Surrogate-model predictions for possibly hypothetical materials (not simulated directly):

When Sr₃Al₈Zn₃ (C2/m, No. 12) is calculated with ML-r²SCAN, the predicted band gap is 0.0 eV.